ML-r2SCAN gives Ge2AlSi [P21] a bare plasma frequency ωpl of 3.54 eV.
ML-r2SCAN predicts that Y2CuAg2 intermetallic [P4/mbm] has a bare plasma frequency ωpl of 3.97 eV.
ML-r2SCAN predicts that RhPtB2 [C2/m] has a bare plasma frequency ωpl of 4.34 eV.
ML-r2SCAN predicts that the chromium antimonide CrSb [P4/nmm] has a bare plasma frequency ωpl of 3.77 eV.
ML-r2SCAN predicts that TiIrZnGa intermetallic [F-43m] has a bare plasma frequency ωpl of 1.51 eV.
ML-r2SCAN predicts that Y3Mg3PdV2 intermetallic [P4/mmm] has a bare plasma frequency ωpl of 2.42 eV.
ML-r2SCAN gives TiMo7 intermetallic [P4/mmm] a bare plasma frequency ωpl of 6.61 eV.
ML-r2SCAN predicts that Zn2Ga15Ag intermetallic [C2/m] has a bare plasma frequency ωpl of 7.33 eV.